amorphous Ge30Al6Si59Te5; ML-r2SCAN with HSE06's shift (remark: a learned potential made the glass; this method failed a lab check); estimated Eg (Tauc): 1.04 eV
amorphous antimony-tellurium-selenium (5 at.% Sb, 89 at.% Te and 6 at.% Se); ML-r2SCAN with HSE06's shift (remark: a learned potential made the glass; this method failed a lab check); estimated Eg (Tauc): 0.46 eV
amorphous Si26.7Sr17O28.1N28.1; ML-r2SCAN with HSE06's shift (remark: a learned potential made the glass; this method failed a lab check); estimated Eg (Tauc): 4.45 eV
amorphous aluminum-arsenic-antimony-selenium (29 at.% Al, 15 at.% As, 32 at.% Sb and 24 at.% Se); ML-r2SCAN with HSE06's shift (remark: a learned potential made the glass; this method failed a lab check); estimated Eg (Tauc): 1.00 eV
amorphous germanium-silicon-sulfur (31 at.% Ge, 31 at.% Si and 38 at.% S); ML-r2SCAN with HSE06's shift (remark: a learned potential made the glass; this method failed a lab check); estimated Eg (Tauc): 1.19 eV
amorphous Ge19Te55Si26; ML-r2SCAN with HSE06's shift (remark: a learned potential made the glass; this method failed a lab check); estimated Eg (Tauc): 0.85 eV
amorphous Si28Y15.7O9.6N46.7; ML-r2SCAN with HSE06's shift (remark: a learned potential made the glass; this method failed a lab check); estimated Eg (Tauc): 3.96 eV
amorphous Hf19.1Al15.5La2.2O60N3.2; ML-r2SCAN with HSE06's shift (remark: a learned potential made the glass; this method failed a lab check); estimated Eg (Tauc): 5.00 eV
amorphous Si26.1Al10.7O53.1N10.1; ML-r2SCAN with HSE06's shift (remark: a learned potential made the glass; this method failed a lab check); estimated Eg (Tauc): 5.98 eV
amorphous Hf58Y24La18 oxide; ML-r2SCAN with HSE06's shift (remark: a learned potential made the glass; this method failed a lab check); estimated Eg (Tauc): 5.49 eV
amorphous Ge-Ca-O (cation ratio Ge:Ca = 55:45); ML-r2SCAN with HSE06's shift (remark: a learned potential made the glass; this method failed a lab check); estimated Eg (Tauc): 4.56 eV
amorphous germanium-arsenic-tellurium-selenium (41 at.% Ge, 30 at.% As, 17 at.% Te and 12 at.% Se); ML-r2SCAN with HSE06's shift (remark: a learned potential made the glass; this method failed a lab check); estimated Eg (Tauc): 0.49 eV
amorphous gallium-germanium-arsenic-selenium (14 at.% Ga, 50 at.% Ge, 7 at.% As and 29 at.% Se); ML-r2SCAN with HSE06's shift (remark: a learned potential made the glass; this method failed a lab check); estimated Eg (Tauc): 0.65 eV
amorphous Zr-Al-Ta-O (cation ratio Zr:Al:Ta = 50:41:9); ML-r2SCAN with HSE06's shift (remark: a learned potential made the glass; this method failed a lab check); estimated Eg (Tauc): 5.15 eV
amorphous Fe57Ti43 oxynitride with 32% N; ML-r2SCAN with HSE06's shift (remark: a learned potential made the glass; this method failed a lab check); estimated Eg (Tauc): 3.13 eV
amorphous Hf-Ta-Si-O (cation ratio Hf:Ta:Si = 57:39:4); ML-r2SCAN with HSE06's shift (remark: a learned potential made the glass; this method failed a lab check); estimated Eg (Tauc): 4.91 eV